Neural-network predictions (not calculations)

LaRhPtGa2 (No. 129) was studied in ML-DFT-r2SCAN, where its K/μ equals 3.64. HoGa4FeBi2O12 (No. 8) was studied in ML-r2SCAN+U, where its K/μ equals 2.22. Within ML-DFT-r2SCAN, SrSn2Zn9 (Cmmm) is found to have a K/μ of 2.54. Within ML-r2SCAN+rVV10, InZr2Se4 (No. 10) is found to have a K/μ of 1.51. Within ML-DFT-r2SCAN, Sr12Zn6In (No. 204) is found to have a K/μ of 1.80. Pt5Zn (No. 65) was studied in ML-DFT-r2SCAN, where its K/μ equals 3.21. Lu5V3GaTe16Au9 (No. 121) was studied in ML-r2SCAN+rVV10, where its K/μ equals 2.68. Ti3Nb2Mn5 (C2/m) was studied in ML-DFT-r2SCAN, where its K/μ equals 1.56.